{"formula": "NiGe2", "sg": "#140", "case": "Ni–Ge exchange defect, charge: 0", "xc": "ML-r²SCAN", "energy to exchange two nearby atoms [eV]": 1.63}
{"formula": "SnGeS4", "sg": "#82", "case": "S–Ge exchange defect, charge: 0", "xc": "ML-r²SCAN", "energy to exchange two nearby atoms [eV]": 4.31}
{"formula": "Zr6Pd7Al16", "sg": "#225", "case": "Al–Pd exchange defect, charge: 0", "xc": "ML-r²SCAN", "energy to exchange two nearby atoms [eV]": 1.20}
{"formula": "Ba5Ga6O14", "sg": "#36", "case": "Ga–Ba exchange defect, charge: 0", "xc": "ML-r²SCAN", "energy to exchange two nearby atoms [eV]": 3.10}
{"formula": "BiTe", "sg": "P42/mmc", "case": "Bi and Te on each other's sites, charge: 0", "xc": "ML-r2SCAN+rVV10", "energy to exchange two nearby atoms [eV]": 0.22}
{"formula": "CaYZnIn", "sg": "F-43m", "case": "Ca and In on each other's sites, charge: 0", "xc": "ML-r²SCAN", "energy to exchange two nearby atoms [eV]": 1.51}
{"formula": "Mn3NiSb4", "sg": "P63/mmc", "case": "Mn and Ni on each other's sites, charge: 0", "xc": "ML-r²SCAN", "energy to exchange two nearby atoms [eV]": 0.78}
{"formula": "LiInSiO4 olivine", "case": "Si–In exchange defect, charge: 0", "xc": "ML-r²SCAN", "energy to exchange two nearby atoms [eV]": 3.44}
{"formula": "Cr6Ga15CoRu18", "sg": "#160", "case": "Co–Cr exchange defect, charge: 0", "xc": "ML-r²SCAN", "energy to exchange two nearby atoms [eV]": -0.19}
{"formula": "CeAuZn", "sg": "Pnma", "case": "Au and Ce on each other's sites, charge: 0", "xc": "ML-r²SCAN", "energy to exchange two nearby atoms [eV]": 2.37}
{"formula": "Ba2Ge", "sg": "#62", "case": "Ba–Ge exchange defect, charge: 0", "xc": "ML-r²SCAN", "energy to exchange two nearby atoms [eV]": 3.77}
{"formula": "Si4Sn6Ge31", "sg": "#88", "case": "Sn–Ge exchange defect, charge: 0", "xc": "ML-r²SCAN", "energy to exchange two nearby atoms [eV]": -0.06}
{"formula": "Ba2Pt6SiB", "sg": "R-3m", "case": "Pt and Si on each other's sites, charge: 0", "xc": "ML-r²SCAN", "energy to exchange two nearby atoms [eV]": 1.94}
{"formula": "RhCu6", "sg": "#166", "case": "Rh–Cu exchange defect, charge: 0", "xc": "ML-r²SCAN", "energy to exchange two nearby atoms [eV]": 0.04}
{"formula": "Sr2PdPt3Al4", "sg": "P-4m2", "case": "Pd and Pt on each other's sites, charge: 0", "xc": "ML-r²SCAN", "energy to exchange two nearby atoms [eV]": -0.07}
{"formula": "V4Al3", "sg": "P6/mmm", "case": "Al and V on each other's sites, charge: 0", "xc": "ML-r²SCAN", "energy to exchange two nearby atoms [eV]": 1.06}
{"formula": "La5Mn5O13", "sg": "#83", "case": "Mn–La exchange defect, charge: 0", "xc": "ML-r2SCAN+U", "energy to exchange two nearby atoms [eV]": 2.81}
{"formula": "Zn5SSe4", "sg": "#119", "case": "S–Zn exchange defect, charge: 0", "xc": "ML-r²SCAN", "energy to exchange two nearby atoms [eV]": 6.21}
{"formula": "Zr3Ga", "sg": "#86", "case": "Ga–Zr exchange defect, charge: 0", "xc": "ML-r²SCAN", "energy to exchange two nearby atoms [eV]": 1.80}
{"formula": "Sc2TiO5", "sg": "#62", "case": "Sc–Ti exchange defect, charge: 0", "xc": "ML-r²SCAN", "energy to exchange two nearby atoms [eV]": 1.57}
{"formula": "Zr3Si", "sg": "#86", "case": "Si–Zr exchange defect, charge: 0", "xc": "ML-r²SCAN", "energy to exchange two nearby atoms [eV]": 3.17}
{"formula": "Pd3Ag2Ga8", "sg": "P2/m", "case": "Ga and Pd on each other's sites, charge: 0", "xc": "ML-r²SCAN", "energy to exchange two nearby atoms [eV]": 0.59}
{"formula": "PrCd3P3", "sg": "#194", "case": "Cd–P exchange defect, charge: 0", "xc": "ML-r²SCAN", "energy to exchange two nearby atoms [eV]": 2.78}
{"formula": "Ca5Nb2Al9GaNi9", "sg": "#47", "case": "Nb–Ni exchange defect, charge: 0", "xc": "ML-r²SCAN", "energy to exchange two nearby atoms [eV]": 1.62}